Machine-learning estimates, not calculations

Compound; Functional; Remark; Result
Ca-terminated CaTiO3 (010) with an Y (0001) overlayer; ML-r2SCAN+rVV10; this method failed a lab check: a work of adhesion's change between two substrates; work of separation (WoS) 1.46 J/m^2
hexagonal YSi2 (11-20) on top of tetragonal Ba2PbO4 (112); ML-r2SCAN+rVV10; this method failed a lab check: work of separation; work of interfacial separation 2.42 J/m^2
Ti-terminated Ti3SiC2 (0001) with an Ag (111) overlayer; ML-r2SCAN+rVV10; this method has passed no lab check, and failed one on pairs that react; work of separation (WoS) 3.31 J/m^2
cubic LaMg2 (110) on top of cubic FeSi (110); ML-r2SCAN+rVV10; this method failed a lab check: work of separation; work of interfacial separation 3 J/m^2